Estimated by a model fitted to DFT

The 1NN complex of C at an interstitial site with one Cd atom in place of a host Zr atom in monoclinic ZrO2 was studied in ML-predicted HSE06, where its binding energy for Cd_Zr(-2) + C_i(0) → Cd_Zr–C_i(-2) equals 0.71 eV.